A fitted model's guesses for real and hypothetical materials (not simulated directly).

crystal  space group  method  result
LaBi₅Ti₃MoO₁₈  Cm  ML-DFT-r2SCAN  optical dielectric constant calculated with r2SCAN 5.88
Sc₂Fe₆As₂O₁₇  P1̄  ML-DFT-HSE06  high-frequency relative permittivity 4.89
GaFe₅Pb₄O₁₃  Pnnm  ML-DFT-r2SCAN  optical dielectric constant calculated with r2SCAN 6.29
Cu2MoO4  C2/c  ML-DFT-HSE06  high-frequency relative permittivity 6.33
BiPrO₃  Pnma  ML-DFT-r2SCAN  optical dielectric constant calculated with r2SCAN 5.10
La₇BN₈  Cm  ML-DFT-HSE06  high-frequency relative permittivity 7.27
LiBiS2  R-3m  ML-DFT-r2SCAN  optical dielectric constant calculated with r2SCAN 9.0
MgSiO₃  R3̄c  ML-DFT-r2SCAN  optical dielectric constant calculated with r2SCAN 3.13
La₃InO₆  Pbcn  ML-DFT-HSE06  high-frequency relative permittivity 4.00
BaCdF₄  Cmc2₁  ML-DFT-r2SCAN  high-frequency relative permittivity 2.42
BiV₃O₆  P2₁/c  ML-HSE06, on the structure from r2SCAN  high-frequency relative permittivity 6.38
La6MoO12  R-3  ML-DFT-HSE06  high-frequency relative permittivity 4.30
Cs₂Cr₂O₇  C2/c  ML-DFT-HSE06  high-frequency relative permittivity 2.69
BaMgSiS₄  P1̄  ML-r2SCAN and PBEsol+U  high-frequency relative permittivity 4.49
Sr2BiV3O11  P-1  ML-r2SCAN+U and HSE06  high-frequency relative permittivity 3.93
ZrTaRu2SbS  P-4m2  ML-DFT-r2SCAN  optical dielectric constant calculated with r2SCAN 17.3
As3Pb4ClO9  P2  ML-DFT-r2SCAN  optical dielectric constant calculated with r2SCAN 4.46
C₃₂H₃₂N₆O₂  P1̄  ML-DFT-HSE06  high-frequency relative permittivity 2.98
KNa₃H₁₂Ge₄O₁₆  I4/m  ML-DFT-HSE06  high-frequency relative permittivity 2.40
Sr4Hf3Ti(LaO3)8  R-3  ML-DFT-r2SCAN  high-frequency relative permittivity 4.18
LiSiAs5I2O11  Cm  ML-DFT-r2SCAN  optical dielectric constant calculated with r2SCAN 3.56
Ba4CeTiO8  Cmmm  ML-DFT-r2SCAN  high-frequency relative permittivity 4.44
NaSiNbO₅  P2₁/c  ML-DFT-HSE06  high-frequency relative permittivity 3.40
Ca₂LaSbO₆  P2₁/c  ML-DFT-r2SCAN  high-frequency relative permittivity 3.82